# Predictions of a model fitted to DFT

Task: estimate the ML-r²SCAN+rVV10 with HSE06 band edges result for a Se substitutional on P in orthorhombic Sr11Al3In5Sb9P5 in Pnma, No. 62 (in the growth limit that most favours this defect) (remark: further charges may be stable).
Answer: formation energy with Fermi level in mid gap 0.97 eV

Task: estimate the ML-r²SCAN+rVV10 with HSE06 band edges result for a Cu substitutional on Zn in cubic ZnTe in F-43m, No. 216 (in the growth limit that most favours this defect) (remark: further charges may be stable).
Answer: formation energy with Fermi level in mid gap -0.25 eV

Q: What does an ML model of the study of a defect (r²SCAN+rVV10, against HSE06's band edges) give for a Sn substitutional on In in hexagonal InSb in P6_3mc, No. 186 (remark: further charges may be stable)?
A: The defect's formation energy in mid-gap, under the growth that favours it is 0.15 eV.

Task: estimate the ML-r²SCAN+rVV10 with HSE06 band edges result for a Hf substitutional on Ga in tetragonal Ga2TeS2 in I4_1md, No. 109 (in the growth limit that most favours this defect) (remark: further charges may be stable).
Answer: formation energy with Fermi level in mid gap 1.96 eV

Task: estimate the ML model of the study of a defect (r²SCAN, against HSE06's band edges) result for an interstitial H atom in monoclinic Cs2CaPaSe4 in P2/m, No. 10 (remark: further charges may be stable).
Answer: defect's formation energy in mid-gap, under the growth that favours it 1.34 eV

Q: What does ML-r²SCAN+rVV10 with HSE06 band edges give for O on Te's site in Ga4Sn3Te4Se3 in Pnma (in the growth that favours it most) (remark: further charges may be stable)?
A: The formation energy with Fermi level in mid gap is 1.19 eV.

Q: What does ML-r²SCAN with HSE06 band edges give for a Pd substitutional on Ag in tetragonal AgAl3As2Se2 in P-4m2, No. 115 (in the growth limit that most favours this defect) (remark: further charges may be stable)?
A: The formation energy with Fermi level in mid gap is 1.01 eV.

Q: What does an ML model of the study of a defect (r²SCAN, against HSE06's band edges) give for a Ta substitutional on Zr in monoclinic ZrO2 in P2_1/c, No. 14 (remark: further charges may be stable)?
A: The defect's formation energy in mid-gap, under the growth that favours it is -1.18 eV.

Task: estimate the ML-r²SCAN with HSE06 band edges result for a Pd substitutional on Zn in tetragonal ordered Hg0.5Zn0.5S in I-42d, No. 122 (in the growth limit that most favours this defect) (remark: further charges may be stable).
Answer: formation energy with Fermi level in mid gap 1.10 eV

Q: What does an ML model of the study of a defect (r²SCAN, against HSE06's band edges) give for In on Si's site in MgCdSi2P4 in I-4 (remark: further charges may be stable)?
A: The defect's formation energy in mid-gap, under the growth that favours it is 0.82 eV.

Q: What does ML-r²SCAN+rVV10 with HSE06 band edges give for a Se-on-Ca antisite defect in trigonal Ca9As2Se6 in P-31m, No. 162 (in the growth limit that most favours this defect) (remark: further charges may be stable)?
A: The formation energy with Fermi level in mid gap is 2.66 eV.

Task: estimate the ML-r²SCAN+rVV10 with HSE06 band edges result for a Mg substitutional on Al in orthorhombic K2NaAlAs2 in Ibam, No. 72 (in the growth limit that most favours this defect) (remark: further charges may be stable).
Answer: formation energy with Fermi level in mid gap -0.05 eV

Task: estimate the ML-r²SCAN with HSE06 band edges result for a Ge-on-Te antisite defect in rhombohedral Ge2Te3 in R-3, No. 148 (in the growth limit that most favours this defect) (remark: further charges may be stable).
Answer: formation energy with Fermi level in mid gap 1.15 eV

Q: What does ML-r²SCAN with HSE06 band edges give for interstitial Cu in MoO3 in Pna21 (in the growth that favours it most) (remark: further charges may be stable)?
A: The formation energy with Fermi level in mid gap is -0.75 eV.

Task: estimate the ML-r²SCAN with HSE06 band edges result for a La substitutional on Sr in tetragonal SrCu2O2 in I4_1/amd, No. 141 (in the growth limit that most favours this defect) (remark: further charges may be stable).
Answer: formation energy with Fermi level in mid gap 1.13 eV

Task: estimate the ML-r²SCAN with HSE06 band edges result for a Ca interstitial in cubic Ca2PF in Fd-3m, No. 227 (in the growth limit that most favours this defect) (remark: further charges may be stable).
Answer: formation energy with Fermi level in mid gap 1.93 eV